Estimates for ideal, clean interfaces

film of NdGa₂(101̄2) [P6/mmm] on WC(101̄0) [P6̄m2]
functional: ML-predicted r2SCAN+rVV10
separation work: 3.1 J/m^2